Estimated by a model fitted to DFT

Calculations on the Pb (001)–CaWO4 (001) interface with ML-predicted r2SCAN+rVV10 (remark: this method failed a lab check: a work of adhesion's change between two substrates) yield an ideal work of separation (W_sep) of 0.33 J m⁻².